Estimates, from a fitted model

Columns: ML-estimated band gap [eV]; ML-estimated mean atomic volume [Å³]
Sn0.9Ge0.1Se is 0.8 26.7
Cu2ZnSn0.2Ge0.8S4 is 2.0 19.00
Ru0.95Nb0.05PS is 1.1 14.95
Co0.2Ni0.05RhS2 is 0.34 16.04
Zr0.2Hf0.8O2 is 5.3 11.45
BaTe0.4S0.6 is 3.3 36.4
Na2SbGe2S6 is 2.4 24.3
RbNi0.05Mn0.95GaTe3 (C2/c, monoclinic) is 1.2 34.5
Na8Cs3S6 is 3.2 27.1
Cu0.675Al0.62Si0.3504Ti0.0146O2 (I-42d) is 3.2 11.59
CsGa2AgS4 is 2.8 26.0
K0.9Cs0.1InO2 is 3.7 14.84
Bi0.2Tl1.8Te3 is 0.49 33.4
Sr6Be2GaSn2N9 is 2.0 15.47
Cs3KScAg2I9 is 2.7 41.9
Rb6Ho21Te34Cl is 1.3 34.9
Sn0.13Ca0.87Se is 2.7 26.0
K2Cu2ScS4 is 1.9 21.3
K9Zn6Ga3As10 is 1.2 26.1
Cs5HfAs3 is 1.2 39.9
Na2In2GeTe6 (Cc) is 1.4 34.1
Cs6Mo11O36 (Cc, monoclinic) is 3.3 17.71
Dy0.31Lu0.69VO4 is 3.6 13.11
Zn4SnGe3S11 is 2.6 22.5
Al2Tl3InSe6 is 1.7 27.2
YbSmSiO5 is 4.1 12.76
Sr3Bi1.06N0.97O0.04S0.01 is 0.9 28.4
V1.98P0.02O3 is 0.51 9.94
InCuNS is 1.1 16.33
Ag3V0.6P0.4S4 is 1.4 21.2
Fe0.75Mg0.25I2 (P-3m1) is 3.6 33.0
Ta0.07Ti0.93O2 (I41/amd, tetragonal) is 3.3 11.31